# Surrogate-model predictions (not simulated directly)

We ran ML-r2SCAN+rVV10 on cubic BaSnO$_{3}$(110) on a tetragonal Dy$_{2}$O$_{2}$Te(103) substrate (remark: this method failed a lab check) and found that its work of separation is 1.7 J/m². We ran ML-r2SCAN+rVV10 with HSE06 band edges on cubic C(111) on tetragonal Sr$_{4}$As$_{2}$O(001), coincidence cell 3 and found that its valence offset (film less substrate) is -0.7 eV. When the CdMgS (Cd fraction 0.9375)/InAlP (In fraction 0.25) heterojunction (substrate: In$_{0.82}$Al$_{0.18}$As(001)) is calculated with ML-HSE06 + spin-orbit coupling (remark: this method failed a lab check), the hole barrier from the first layer into the second is -0.9 eV. We ran an ML model of a learned potential on amorphous AlSiYO$_{x}$ (Al:Si:Y = 45:36:19) and found that its density is 3.1 g/cm³.